# Predictions of a model fitted to DFT for possibly hypothetical materials (not simulated directly)

[ML-r²SCAN] Ba3Y2IrO9 [P-3m1] (remark: without LO-TO splitting): highest-frequency Γ mode without LO–TO splitting = 785 1/cm
[ML-r²SCAN with HSE06 band edges] ScGa2 contact on Ge(110) (remark: this method failed a lab check): barrier height Φ_Bn = 0.42 eV
[ML-HSE] In2B2SeS3 [C2], Se vacancy (remark: further charges may be stable): (0/-1) acceptor level above the valence band = 1.29 eV
[ML-r²SCAN] ZnGaAsTe [R3m]: m_h* = 0.37 m₀
[ML-r²SCAN] non-crystalline Ge–O–N (35.2 at.% Ge, 53.8 at.% O and 11 at.% N) (remark: a learned potential made the glass): total dielectric constant (electronic + ionic) = 7.22
[ML-r²SCAN] a-HfO2–crystalline TaC interface, interfacial oxygen 4.5 nm⁻² (remark: a learned potential made the glass; this method failed a lab check): effective gate work function φ_m,eff = 5.41 eV
[ML-r²SCAN+rVV10] Ca5Bi2 [C2/c]: ω_p = 1.14 eV
[ML-r²SCAN] Ga2Rh2O7 [P6/mmm]: ω_p = 1.40 eV
[ML-r²SCAN+rVV10 with HSE06 band edges] Bi4Te3(10-14)/Te2SO7(010) heterointerface: valence band discontinuity ΔE_v (positive if higher in the film) = 4.39 eV
[ML-r²SCAN] BaY4Si5O17 [P21/m]: ε_inf = 3.03
[ML-r²SCAN, quasi-harmonic to first order] La2Pt4AlSn3 [P-4m2]: α_V/3 at 300 K (r2SCAN) = 11.0 ppm/°C
[ML-r²SCAN] Ta5C3N3 [P-6m2]: resistivity ρ at 300 K = 54 μΩ-cm
[an ML model of the study of a defect (r²SCAN, against HSE06's band edges)] orthorhombic calcium fluoride, B interstitial (remark: further charges may be stable): defect formation energy for a midgap Fermi level, minimized over the allowed atomic chemical potentials = 3.63 eV
[ML-r²SCAN+rVV10] non-crystalline PTeS (atomic ratio P:Te:S = 47:24:29) (remark: a learned potential made the glass): E_form = 0.03 eV/atom
[an ML model of the study of adsorption in HSE06+D4 (starting from r²SCAN's structures)] GaSr6Te8 [R-3], (0001) slab: E_ads(H) from HSE06+D4 = -0.62 eV
[ML-r²SCAN] titanium dioxide (TiO2) [Pbca], neutral Ti vacancy defect, Ti-rich: E_form = 13.83 eV
[ML-r²SCAN] SrHf4Nb2Ni2As6 [I4/mmm]: formation enthalpy = -0.94 eV/atom
[ML-GGA-PBEsol] SrGa3LaThN6 [P1]: ε_inf = 7.19
[ML-r²SCAN+rVV10] amorphous Sb31Se31Te38 (remark: a learned potential made the glass): ρ = 5.56 g/cm^3
[ML-r²SCAN] a-HfO2–Ir3Ru interface, interfacial oxygen 2 nm⁻² (remark: a learned potential made the glass): unrelaxed W_sep = 1.99 J m-2
[ML-r²SCAN] Ba2PtGe [R3m]: resistivity ρ at 300 K = 63 μΩ-cm
[ML-r²SCAN+U+rVV10] Sc15CO6N8 [Immm], (010) slab: surface energy per unit area = 1.56 J m-2
[ML-r²SCAN+U] NbVF6 [P-1], (-111) slab, from the bulk band edges: IP = 4.75 eV
[ML-r²SCAN with HSE06's shift] non-crystalline GeTeSe (atomic ratio Ge:Te:Se = 16:17:67) (remark: a learned potential made the glass; this method failed a lab check): predicted Tauc optical gap = 1.34 eV